Machine-learning estimates, not calculations

[ML-predicted HSE06] bixbyite In2O3, Te-on-O substitution with N substituting for O as its nearest neighbour: binding energy of the neutral pair = 0.47 eV
[ML-predicted HSE06] SiGe, ordered as zinc blende (the real alloy is random), Sb substituting for Ge paired with a N interstitial (remark: shallow levels aren't counted): thermodynamic charge transition level (+1/0) from the valence band = 0.13 eV
[surrogate HSE06] zinc-blende InP, Se_P substitution next to an extra, interstitial fluorine atom: energy gain upon Se_P(+1) + F_i(-1) → Se_P–F_i(0) = 0.43 eV
[ML-predicted HSE06] molybdenite (MoS2) (P63/mmc), nearest-neighbour configuration of the B-on-Mo substitution and substitutional P on the S site (remark: shallow levels aren't counted): thermodynamic charge transition level (-1/-2) from the valence band = 0.94 eV
[surrogate HSE06] ZrO2 (P21/c), B migration by the interstitial mechanism, monoclinic, charge -1: migration barrier = 1.89 eV
[ML-estimated HSE06] alpha-quartz SiO2 (P3221), Ca_Si-Na_i pair (remark: shallow levels aren't counted): thermodynamic 0/-1 level above the valence band = 2.22 eV
[ML-HSE06] wurtzite ZnO, Li_Zn-Ni_i pair: pair binding energy for a Fermi level at the conduction band's bottom = 0.87 eV
[ML-estimated DFT-HSE06] Si, pair made of a vanadium interstitial defect and bismuth at a substitutional site: binding energy (positive if they attract) (Fermi level at mid-gap) = -0.15 eV
[surrogate HSE06] bulk hexagonal BN, nearest-neighbour configuration of a single Re atom replacing B and a single Cl interstitial: binding energy of the pair in charge state +1 = 2.32 eV
[surrogate HSE06] SiC (P63mc), Mo_int, q = +2, 4H: hopping barrier for long-range diffusion = 2.95 eV
[surrogate HSE06] zinc-blende ZnS, Ag_Zn-Sc_Zn complex (remark: shallow levels aren't counted): charge transition level (+1/0) below the conduction band minimum = 3.11 eV
[estimated HSE06] β-Ga2O3 (C2/m), F-on-O substitution as a nearest neighbour of an extra Ga atom between lattice sites: binding energy for E_F pinned at the host's own trapped hole's level = -1.16 eV